Surrogate-model predictions for real and hypothetical materials

Within ML-r2SCAN meta-GGA, ZrPd3 in R-3m is found to have an elastic anisotropy index Aᵁ of 0.194.
Within ML-r2SCAN meta-GGA, Sr5YGa2 in I4/mcm is found to have an elastic anisotropy index Aᵁ of 0.81.
SrZrAl13Ni in I4mm was studied in ML-r2SCAN meta-GGA, where its elastic anisotropy index Aᵁ equals 0.181.
Ba3Be5Sc2O11 in F-43m was studied in ML-r2SCAN meta-GGA, where its elastic anisotropy index Aᵁ equals 0.182.
Fe5Ru6Ge in C2/m was studied in ML-r2SCAN meta-GGA, where its elastic anisotropy index Aᵁ equals 0.59.
Within ML-r2SCAN meta-GGA, Zr2ZnCo2 in Immm is found to have an elastic anisotropy index Aᵁ of 0.55.
Within ML-r2SCAN meta-GGA, Zr2CoNiBi2 in Pm is found to have an elastic anisotropy index Aᵁ of 0.078.
Within ML-r2SCAN meta-GGA, NbGa in Cmcm is found to have an elastic anisotropy index Aᵁ of 0.82.
Within ML-r2SCAN+rVV10, CuCr4Se8 in F-43m is found to have an elastic anisotropy index Aᵁ of 0.089.
Within ML-r2SCAN meta-GGA, Cu4ZnAl in F-43m is found to have an elastic anisotropy index Aᵁ of 1.90.
ScAuPd in C2/m was studied in ML-r2SCAN meta-GGA, where its elastic anisotropy index Aᵁ equals 1.71.
Within ML-r2SCAN meta-GGA, SrO2 in P6/mmm is found to have an elastic anisotropy index Aᵁ of 0.92.
Within ML-r2SCAN+rVV10, Ni2HfZrS6 in P-3m1 is found to have an elastic anisotropy index Aᵁ of 3.4.
Within ML-r2SCAN meta-GGA, CaCu4Ag8 in I4/mmm is found to have an elastic anisotropy index Aᵁ of 0.58.
Rh2RuO5 in P2_1/c was studied in ML-r2SCAN meta-GGA, where its elastic anisotropy index Aᵁ equals 0.79.
Within ML-r2SCAN meta-GGA, Ca4PdAg3 in I-4 is found to have an elastic anisotropy index Aᵁ of 0.33.